ML-r2SCAN meta-GGA predicts that Al11Mn4Ni31V2 (P4/mmm, no. 123) has a permittivity at 633 nm (ε1) of -5.4.